Estimates from a network trained on simulations (not calculations).

With ML-DFT (r2SCAN), we obtain for Ca2Pd6AlGe (C2/m) a mean interband ε2 from 800 to 2500 nm of 28.1.
Calculations on AsInSnSr2 (P2_1/m) with ML-r2SCAN+rVV10 yield an elastic constant (C13) of 21 GPa.